Learned estimates of DFT results for possibly hypothetical materials (not first-principles results).

With ML-r²SCAN, we obtain for BaCoCuGe₂ (I-4m2) a plasma energy of 2.7 eV. With ML-r²SCAN, we obtain for MgPt₂Pd₈ (C2/m) a plasma energy of 3.7 eV. With ML-r²SCAN, we obtain for Mg₆Ti₆Cu₄Ni₃Ag₃Ir₂ (Pmm2) a plasma energy of 2.8 eV. Calculations on Sc₂Mg₂Ge (P4/mmm) with ML-r²SCAN yield a plasma energy of 3.6 eV.